Surrogate-model predictions

| Formula | Functional | Remark | Work of separation [J/m^2] |
|---|---|---|---|
| Fm-3m NdSe(100) on Fm-3m KBr(100) | ML-predicted r²SCAN+rVV10 | this method failed a lab check: work of separation | 0.3 |
| bcc Na(100)/hcp Tl(0001) | ML-predicted r²SCAN+rVV10 | - | 0.7 |
| monoclinic TiS3(001)/scheelite CaWO4(001) | ML-predicted r²SCAN+rVV10 | - | 0.2 |
| monoclinic CuAl(001)/L21 Co2FeAl(111) | ML-predicted r²SCAN+rVV10 | - | 3.9 |
| tetragonal PdHg(110)/orthorhombic K2S3(010) | ML-predicted r²SCAN+rVV10 | this method failed a lab check: work of separation | 0.7 |
| P-3m1 ZrTe2(0001) on C2/m TaAs2(10-1) | ML-predicted r²SCAN+rVV10 | - | 0.3 |
| orthorhombic In4Te3(010)/cubic BP(110) | ML-predicted r²SCAN+rVV10 | - | 0.7 |
| cubic Rb2Te(111)/orthorhombic KCuO2(110) | ML-predicted r²SCAN+rVV10 | - | 0.4 |
| rock-salt CdO(100)/fluorite CaF2(111) | ML-predicted r²SCAN+rVV10 | - | 0.6 |
| P63/mmc Ru2B3(10-10) on R-3m HgIn(11-20) | ML-predicted r²SCAN+rVV10 | - | 2 |
| hexagonal Nb3Se4(10-10)/trigonal NiTe2(0001) | ML-predicted r²SCAN+rVV10 | - | 1.1 |
| Al3Sc(111)/zircon-type YVO4(100) stack | ML-predicted r²SCAN+rVV10 | this method failed a lab check: a work of adhesion's change between two substrates | 1.1 |